Estimates, from a fitted model

<!-- NiBa₂O₃ ML-estimated melting point: 1706 K -->
<!-- LiSb3F10 ML-estimated melting point: 658 K -->